crystal & space group & method & shear modulus μ [GPa] \\
\hline
Cs2MgAlGe2 (cesium magnesium aluminum germanide) & #115 & ML-DFT (r2SCAN) & 10.6 \\
U3MoW2O18 (uranium molybdenum tungsten oxide) & #11 & ML-r2SCAN+rVV10 & 28.6 \\
intermetallic K5Sn2 & #166 & ML-DFT (r2SCAN) & 6.4 \\
C8H8HgN4S2 & #43 & ML-r2SCAN+rVV10 & 5.7 \\